Approximate values from a learned model for real and hypothetical materials (not simulated directly).

ML-HSE06 run on LuWN₃ in C2/c, O_N (remark: further charges may be stable) finished: (1+/0) donor level above the valence band = 2.72 eV
ML-r2SCAN+rVV10 run on Ga(010) on InTaO₄(010) (remark: this method failed a lab check) finished: reversible work per unit area to separate the interface into two free surfaces = 1.21 J m⁻²